Approximate values: calculated results with some random noise added.

If you need the segregation energy per defect for a Σ27(115) grain boundary in Co with substitutional B at the tight site, approximate r2SCAN (VASP, grain ang: 13.5, mesh ang: 32, relaxed ang: 9) gives -1.61 eV.
Q: What is the approximate r2SCAN meta-GGA binding energy (positive if they attract) (As_Ga(+1) + Cu_Ga(-2) → As_Ga–Cu_Ga(-1)) for antisite arsenic on the gallium sublattice next to copper incorporated on the gallium sublattice in cubic gallium arsenide? A: about 0.51 eV.
The value we adopt for the approximate r2SCAN meta-GGA migration barrier (along [0 1 0]) of interstitial fluorine (F_i) diffusion in β-gallium oxide (C2/m, monoclinic, q = +1) (remark: The lowest form's or the saddle's largest moves, in the smaller cell and then in HSE06, add up to over 0.8 Å, so HSE06's value is less sure; At the highest saddle the closed shell isn't the lowest electronic state) is about 1.24 eV.
The entry for interstitial boron (B_i) diffusion in zinc blende gallium arsenide (F-43m, cubic, q = -1) records the approximate HSE06 hybrid DFT migration barrier (in all three dimensions) as about 1.15 eV.
Density functional theory with approximate r2SCAN+rVV10 with HSE06 band edges puts the valence offset (film less substrate) for ZnWO4 (110) on a Sr3SiO (100) substrate at -4.3 eV.
Applied to the Co3Ti/a-HfO2 interface (remark: a learned potential made the glass), approximate r2SCAN meta-GGA gives the unrelaxed work of separation as 2.9 J/m².
The approximate r2SCAN meta-GGA data give the lowest energy found relative to the nearest pair (charge -3, 4.49 Å apart) for barium incorporated on the hafnium sublattice next to nitrogen incorporated on the oxygen sublattice in baddeleyite-type hafnium oxide as 0.01 eV.
We consider diffusion of tungsten-site tin via tungsten vacancies in bcc tungsten (Im-3m, cubic), for which the approximate r2SCAN meta-GGA vacancy formation energy is about 3.53 eV.
Here the conduction offset (film less substrate) for AlInN2 (010) [wurtzite (10-10)] on an Ag2ZnSnS4 (001) substrate is given by approximate r2SCAN+rVV10 with HSE06 band edges as about 0.60 eV.
We report the approximate HSE06 hybrid DFT top of the highest hop in which the guest moves for diffusion of beryllium-site magnesium via beryllium vacancies in wurtzite beryllium oxide (P63mc, hexagonal, q = -2) as 0.8 eV.
If approximate dielectric-dependent hybrid + spin-orbit coupling is used for the CaZr0.25Sn0.75O3/SrTiO3 heterojunction, pseudomorphic on SrTiO3(001) (remark: this method failed a lab check: barrier for electrons), the resulting electron barrier from the first layer into the second is -1.6 eV.
Question: For In0.875Al0.125P/In0.375Al0.625P on GaAs(001), what is the hole barrier from the first layer into the second in approximate HSE06 + spin-orbit coupling? Answer: about 0.37 eV.
Estimated conduction offset (film less substrate) for R3c BiAlO3(11-20) on P-43m Cu3TaS4(110) (approximate r2SCAN+rVV10 with HSE06 band edges): about -0.77 eV.
Within the approximate PBE0 approximation, the transition level above valence band (0/-1) for the nitrogen vacancy in beta-silicon nitride takes the value 3.68 eV.
The approximate r2SCAN meta-GGA binding energy (positive if they attract) (v_Hf(-2) + Li_i(+1) → v_Hf–Li_i(-1)) for the hafnium vacancy next to a lithium interstitial in m-hafnium oxide (remark: the host may rearrange around v_Hf(-2)) is about 3.39 eV.
We consider tin incorporated on the gallium sublattice next to tin incorporated on the gallium sublattice in cubic gallium arsenide, for which the approximate HSE06 hybrid DFT binding energy (positive if they attract) (Sn_Ga(+1) + Sn_Ga(+1) → Sn_Ga–Sn_Ga(+2)) is 0.2 eV.
